Neural-network predictions for materials that may not exist (not simulated directly)

With ML-r²SCAN with HSE06 band edges, we obtain for the Br_S defect in Y4Te3Se2S2 [No. 12] (remark: further charges may be stable) an ε(+/0) − E_v of 1.91 eV.

Calculations on Se as a dilute alloying solute in Sb [No. 227] with ML-r2SCAN yield a ΔH_sol (elemental solute reference) of -0.05 eV.